# Learned estimates of DFT results for materials that may not exist

crystal & symmetry & case & theory & result \\
\hline
(10$\bar{1}$)-oriented SrY$_{2}$Te$_{2}$Se$_{2}$ surface & P2/m, monoclinic & - & ML-r2SCAN+rVV10 & predicted forbidden gap width at the crystal surface 1.28 eV \\
CsZr$_{2}$(AsO$_{4}$)$_{3}$ & R$\bar{3}$c, rhombohedral & - & ML-r2SCAN shifted to the HSE06 gap & direct optical absorption onset E$_{onset}$ at 10 μm⁻¹ 6.77 eV \\
CaPI & P$\bar{1}$, triclinic & - & ML-hybrid DFT (HSE06) & predicted direct band gap 1.63 eV \\
Er$_{2}$WCo$_{2}$ & Immm, orthorhombic & - & ML-DFT (r2SCAN) & hydrostatic bulk modulus 121 GPa \\
Mg$_{6}$Sc$_{6}$Zn$_{7}$Cu$_{2}$Mo$_{2}$ & Pmma, orthorhombic & - & ML-DFT (r2SCAN) & interband contribution to ε$_{2}$ at 0.5 eV 88 \\
Ca2GeO3Cl2 & I4/m & - & ML-DFT (r2SCAN) & ε$_{ion}$ 7.7 \\
Y$_{3}$Hf$_{4}$Au$_{2}$Se$_{2}$S$_{8}$ & Cmm2, orthorhombic & - & ML-DFT (r2SCAN) & interband contribution to ε$_{2}$ at 1 eV 8.0 \\
Ti3SeS8 & R-3m & - & ML-r2SCAN+rVV10 shifted to the HSE06 gap & absorption coefficient at 589 nm from direct transitions 30.4 per μm \\
La$_{9}$Y$_{2}$Sc & P4/mmm, tetragonal & - & ML-DFT (r2SCAN) & interband contribution to ε$_{2}$ at 1.25 eV 41.2 \\
U4Au7Mg6 & Im-3m & - & ML-DFT (r2SCAN) & atomization energy per atom 3.69 eV per atom \\
ZrSiO$_{4}$(100)/CaO(100) & - & - & ML-r2SCAN+rVV10 & minimum distance across the interface d$_{min}$ 2.12 Å \\
La$_{3}$Ir & P4/nmm, tetragonal & - & ML-DFT (r2SCAN) & ρ$_{calc}$ 7.75 g/cm³ \\
Zn$_{3}$Cu$_{9}$Sn$_{4}$S$_{8}$O$_{12}$ & P1, triclinic & neutral missing S atom & ML-DFT (r2SCAN) & change in net magnetic moment per vacancy 0.004 μ_B \\
Al$_{7}$Fe$_{14}$AgMo$_{8}$Os$_{2}$ & I4/m, tetragonal & - & ML-DFT (r2SCAN) & interband contribution to ε$_{2}$ at 3 eV 22.9 \\
Ba$_{2}$In$_{2}$Se$_{5}$ & P$\bar{1}$, triclinic & - & ML-r2SCAN+rVV10 & predicted direct band gap 1.71 eV \\
CaInMnFeO6 & Pc & - & ML-r2SCAN+U & 44 component of the elastic stiffness tensor in Voigt notation 98.4 GPa \\